* BaPt<sub>2</sub> (space group I4<sub>1</sub>/amd, no. 141): ML-r2SCAN formation energy with spin-orbit coupling -0.7 eV/atom